Surrogate-model predictions

formula  symmetry  system  method  remark  result
monoclinic Ga2O3  -  defect pair of Cl on the O site and the Mn interstitial  ML-estimated DFT-HSE06  -  binding energy (neutral defects, positive if bound) -0.09 eV
HfO2  P2_1/c, no. 14  migration of the N_O–V_O pair, monoclinic, singly positive  estimated DFT-r2SCAN  -  migration barrier 2.24 eV
diamond cubic Si  Fd-3m, no. 227  defect pair of the vacancy and the Co interstitial  ML-predicted DFT-HSE06  -  binding energy (neutral defects, positive if bound) 2.11 eV
wurtzite GaN  P63mc  Si on Ga's site next to a vacancy of Ga  ML-estimated DFT-HSE06  -  binding energy ((Si_Ga-V_Ga)^{-1} formed from Si_Ga^{+1} + V_Ga^{-2}, positive if bound) 1.23 eV
MgO  Fm-3m, no. 225  defect pair of Ge on the Mg site and the H interstitial  ML-predicted DFT-HSE06  shallow levels aren't counted  E(+3/+1) - E_VBM 3.27 eV
zinc-blende SiGe  -  defect pair of vanadium on the Si site and the vanadium interstitial, ordered mixed crystal  surrogate DFT-HSE06  -  binding energy ((vanadium_Si-vanadium_i)^{+1} formed from vanadium_Si^{0} + vanadium_i^{+1}, positive if bound) 1 eV
alpha-quartz SiO2  -  defect pair of Be on the Si site and P on the Si site  surrogate DFT-HSE06  -  binding energy (neutral defects, positive if bound) 5.9 eV
ZnGaInO4  P2/m, no. 10  defect pair of antisite Zn on the Ga sublattice and a Zn-site vacancy, ordered mixed crystal  ML-predicted DFT-HSE06  -  binding energy ((Zn_Ga-V_Zn)^{+1} formed from Zn_Ga^{0} + V_Zn^{+1}, positive if bound) 0.76 eV
alpha-SnO  P4/nmm, no. 129  defect pair of C on the O site and W on the Sn site  surrogate DFT-HSE06  -  binding energy ((C_O-W_Sn)^{0} formed from C_O^{0} + W_Sn^{0}, positive if bound) 0.57 eV
hexagonal La2O3  P-3m1  Zr on La's site next to interstitial F  ML-predicted DFT-HSE06  shallow levels aren't counted  E(+1/0) - E_VBM 0.84 eV
ZrHfO4  Pc, no. 7  defect pair of S on the O site and Y on the Hf site, ordered mixed crystal  surrogate DFT-HSE06  shallow levels aren't counted  E(+5/+3) - E_VBM 1.23 eV
TiC  Fm-3m, no. 225  interstitial He (He_i) diffusion, rock-salt  surrogate DFT-r2SCAN  -  migration barrier 0.97 eV
zinc-blende GaP  F-43m  Cl on P's site next to S on P's site  ML-estimated DFT-HSE06  -  binding energy ((Cl_P-S_P)^{+1} formed from Cl_P^{0} + S_P^{+1}, positive if bound) 0.32 eV
HfSiO4  I41/amd  La on Hf's site next to Na on Si's site  ML-DFT-HSE06  shallow levels aren't counted  E(−2/−3) - E_VBM 2.88 eV
BAs  F-43m, no. 216  migration of the Y_B–V_B pair, zinc-blende, singly negative  ML-DFT-r2SCAN  -  migration barrier 3.73 eV
SiC  P63mc  Ni migration by the interstitial mechanism, 4H, charge +2  ML-predicted DFT-r2SCAN  -  migration barrier 2.27 eV
bixbyite In2O3  -  defect pair of C on the In site and N on the O site  ML-estimated DFT-HSE06  shallow levels aren't counted  E_CBM - E(+5/+4) 2.15 eV
ZnTe  F-43m, no. 216  interstitial Lu (Lu_i) diffusion, zinc-blende, triply positive  ML-predicted DFT-r2SCAN  -  migration barrier 1.3 eV
zircon (ZrSiO4)  -  defect pair of Na on the Zr site and Zn on the Zr site  ML-DFT-HSE06  -  binding energy ((Na_Zr-Zn_Zr)^{-3} formed from Na_Zr^{-1} + Zn_Zr^{-2}, positive if bound) 0.1 eV
cubic Sc2O3  Ia-3  Cu on Sc's site next to interstitial H  estimated DFT-HSE06  -  binding energy ((Cu_Sc-H_i)^{-3} formed from Cu_Sc^{-2} + H_i^{-1}, positive if bound) -0.26 eV
m-ZrO2  -  defect pair of Cu on the Zr site and the N interstitial  surrogate DFT-HSE06  shallow levels aren't counted  E(0/−1) - E_VBM 2.51 eV
θ-Al2O3  C2/m  Te on O's site next to a vacancy of Al  ML-DFT-HSE06  -  binding energy ((Te_O-V_Al)^{-3} formed from Te_O^{0} + V_Al^{-3}, positive if bound) 1.58 eV
diamond (C)  -  defect pair of the Li interstitial and the O interstitial  ML-estimated DFT-HSE06  shallow levels aren't counted  E(+1/−1) - E_VBM 2.84 eV
BN  F-43m, no. 216  defect pair of P on the N site and P on the N site  ML-estimated DFT-HSE06  shallow levels aren't counted  E(+2/+1) - E_VBM 0.88 eV
rhombohedral AlLaO3  -  defect pair of W on the La site and the Na interstitial  ML-predicted DFT-HSE06  shallow levels aren't counted  E(+3/+2) - E_VBM 2.89 eV
CdTe  F-43m  Ca migration by the interstitial mechanism, zinc-blende, charge +2  surrogate DFT-r2SCAN  -  migration barrier 0.97 eV
TiSrO3  I4/mcm, no. 140  interstitial F (F_i) diffusion, tetragonal, singly negative  ML-DFT-HSE06  -  migration barrier 0.95 eV
wurtzite BeO  -  defect pair of Ca on the Be site and the Fe interstitial  ML-estimated DFT-HSE06  -  binding energy ((Ca_Be-Fe_i)^{+2} formed from Ca_Be^{0} + Fe_i^{+2}, positive if bound) 0.35 eV
diamond-cubic Ge  Fd-3m  Cl on Ge's site next to P on Ge's site  estimated DFT-HSE06  shallow levels aren't counted  E(+2/+1) - E_VBM 0.3 eV
w-AlN  -  defect pair of Ga on the N site and a N interstitial  estimated DFT-HSE06  -  binding energy ((Ga_N-N_i)^{+1} formed from Ga_N^{+1} + N_i^{0}, positive if bound) 3.14 eV
Si2N2O  Cmc2_1, no. 36  defect pair of Sc on the Si site and the vanadium interstitial  ML-DFT-HSE06  shallow levels aren't counted  E(−1/−2) - E_VBM 6.04 eV
beta-Si3N4  -  defect pair of Hf on the Si site and a Si-site vacancy  surrogate DFT-HSE06  shallow levels aren't counted  E(−3/−4) - E_VBM 3.27 eV